Estimates for ideal, clean interfaces

| formula | functional | remark | work of separation [J/m²] |
|---|---|---|---|
| CrB-type NiB(010)/cubic Mo3Si(110) junction | estimated r2SCAN+rVV10 | - | 3.9 |
| antiperovskite Ti3InN(100)/tetragonal BaNb4O6(100) junction | estimated r2SCAN+rVV10 | - | 4.7 |
| CsCl-type NdCd(100)/wurtz-stannite Cu2CdSiS4(010) junction | estimated r2SCAN+rVV10 | this method failed a lab check: work of separation | 2.3 |
| R-3m PdCoO2(0001) on P3121 Te(10-10) | estimated r2SCAN+rVV10 | this method failed a lab check: work of separation | 2.9 |